Estimates for ideal, clean interfaces

- La2SiO5(100) grown on Cs2SnCl6(100): estimated r²SCAN+rVV10 work of separation W_sep 0.34 J/m2
- Dy(0001) grown on ThNiSn(110): estimated r²SCAN+rVV10 (remark: this method failed a lab check: work of separation) work of separation W_sep 2.46 J/m2
- I4/mcm TiSb2(110) on P21/c MoO2(010): estimated r²SCAN+rVV10 work of separation W_sep 2.62 J/m2
- Im-3m Mo(100) on P63/mmc GaSe(0001): estimated r²SCAN+rVV10 (remark: this method failed a lab check: work of separation) work of separation W_sep 1.66 J/m2
- TaAs(001) grown on PbTe(100): estimated r²SCAN+rVV10 (remark: this method failed a lab check: work of separation) work of separation W_sep 1.64 J/m2
- Pm-3m HfIr3(100) on I-42d MgGeP2(100): estimated r²SCAN+rVV10 (remark: this method failed a lab check: work of separation) work of separation W_sep 4.03 J/m2
- HgF2(110) grown on AgInO2(01-12): estimated r²SCAN+rVV10 work of separation W_sep 1.21 J/m2
- Si3Ge(112) [diamond structure (110)] grown on CuBSe2(101): estimated r²SCAN+rVV10 work of separation W_sep 1.43 J/m2
- TiW(110) [bcc (110)] grown on FeNi3(111): estimated r²SCAN+rVV10 work of separation W_sep 5.35 J/m2
- Ru2Si(010) grown on Ti2GaC(0001): estimated r²SCAN+rVV10 work of separation W_sep 5.44 J/m2
- Au(111) grown on Tm2O2S(0001): estimated r²SCAN+rVV10 (remark: this method failed a lab check: work of separation) work of separation W_sep 0.77 J/m2
- NbRu(101) grown on AlB2(10-11): estimated r²SCAN+rVV10 work of separation W_sep 3.99 J/m2
- BaSnF6(01-12) grown on CdO(100): estimated r²SCAN+rVV10 work of separation W_sep 0.42 J/m2
- V(110) on MgTiO3(10−14) (ilmenite structure): estimated r²SCAN+rVV10 (remark: this method failed a lab check: a work of adhesion's change between two substrates) work of separation W_sep 2.21 J/m2
- PtSi(011) grown on LaGa2(0001): estimated r²SCAN+rVV10 work of separation W_sep 2.74 J/m2
- WC(10-10) grown on Li3NbO4(100): estimated r²SCAN+rVV10 (remark: this method failed a lab check: work of separation) work of separation W_sep 0.95 J/m2